Estimated by a model fitted to DFT

formula & theory & remark & W_sep [J/m2] \\
\hline
I4/m Ta4N5(100) on R-3m Bi2Se3(0001) & surrogate r²SCAN+rVV10 & this method failed a lab check: work of separation & 1.57 \\
hexagonal NbAu2(10-10)/rock-salt NaI(100) junction & surrogate r²SCAN+rVV10 & this method failed a lab check: work of separation & 1.08 \\
RuAl(110)/CoSi(110) & surrogate r²SCAN+rVV10 & this method has passed no lab check, and failed one on pairs that react & 3.79 \\
P63/mmc Mg(0001) on Pm-3m LaPd3(110) & surrogate r²SCAN+rVV10 & - & 2.68 \\
trigonal CaMg2As2(10-11)/hexagonal BaAgP(0001) junction & surrogate r²SCAN+rVV10 & - & 0.72 \\
cubic ThN(111)/trigonal TiSe2(0001) junction & surrogate r²SCAN+rVV10 & - & 2.92 \\
I41md TaAs(001) on Fm-3m Cu(110) & surrogate r²SCAN+rVV10 & - & 3.91 \\
orthorhombic V6Si5(110)/L10 NbIr(101) junction & surrogate r²SCAN+rVV10 & - & 4.37 \\